# Properties predicted by machine learning for possibly hypothetical materials (not first-principles results)

ML-r2SCAN predicts that Zr2O(VO4)2 [Cmce] has a bulk modulus of 137 GPa. ML-r2SCAN gives Y3Ir2Ge3 [Cmcm, #63] a bulk modulus of 117 GPa.